These calculated values have been blurred a little, so none is exact.

Question: For F on O's site next to Ta on Sn's site in rutile SnO2 (P42/mnm), what is the ΔE relative to the closest pair (lowest found, q = +2, d = 4.26 Å) in approximate DFT-r2SCAN? Answer: about -0.22 eV.
If approximate r2SCAN+rVV10 with HSE06 band edges is used for an InSe/WSe2 van der Waals heterostructure (remark: this method failed a lab check: barrier for holes), the resulting valence band lineup (bottom layer measured from the top layer) is 0.8 eV.
Note that the approximate DFT-HSE06 E_b for (Ti(Si)–V(C))⁻² from Ti(Si)⁰ + V(C)⁻² (energy released on pairing) for titanium at the silicon position neighboring the carbon vacancy in 4H-silicon carbide is 2.77 eV.
Turning to As for Ge in the film (site 3, with 1 Ti and 3 Ge as neighbours) at a contact of amorphous Ti0.50(Si,Ge)0.50 on Si0.5Ge0.5, sample 11, the approximate HSE06 (Ansatz, unrelaxed, k points: 2) ΔE_seg (bulk reference) amounts to -0.85 eV.
For the max. E_TS over solute jumps of Al migration by the vacancy mechanism in Y2O3 (Ia-3, bixbyite, on Y's site, paired with a vacancy of Y, charge -3), approximate DFT-HSE06 yields 1.72 eV.
Question: For a Σ3(112) grain boundary in Rh with O in hole 2, what is the E_seg per defect in approximate DFT-r2SCAN? Answer: about -0.50 eV.
Approximate DFT-r2SCAN | interstitial copper (Cu(i)) diffusion in tetragonal tin dioxide (P4_2/mnm, No. 136, rutile, q = +1) | upper bound on the 3D migration barrier | 1.6 eV
For germanium at the gallium position neighboring lithium at the gallium position in wurtzite gallium nitride (P6_3mc, No. 186), the approximate DFT-HSE06 trap depth E_c − E_t (+1/0) is about 2.92 eV.
Applied to a Zr3Si2/Si (111) Schottky contact, with O segregated at the interface (remark: this method failed its lab check), approximate r2SCAN with HSE06 band edges gives the hole injection barrier as about 0.5 eV.
